Estimates, from a fitted model

Columns: ML-estimated high-frequency dielectric constant; ML-estimated E_g [eV]; ML-estimated volume per atom [Å³]; ML-estimated linear expansion coefficient [ppm/°C]; ML-estimated energy of formation [eV/atom]
Pm-3m RbSrF3: 1.96, 10.2, 20.1, 21.5, -3.7
Dy1.88Yb0.12O3: 3.60, 5.2, 15.03, 8.0, -3.9
WI3 (#148): 6.7, 1.4, 34.6, 23.0, -0.22
Gd0.22Y0.78VO4: 3.98, 3.7, 13.49, 4.6, -3.2
Al0.12Sr0.0228Ga0.3572In0.5P: 8.9, 2.0, 23.0, 5.6, -0.46
CaAu2S2: 6.8, 2.3, 22.0, 14.7, -0.9
Fe0.03Mn0.97O2: 8.6, 1.0, 9.66, 6.9, -1.8
Sr2TeO4: 3.53, 3.7, 17.48, 14.4, -2.5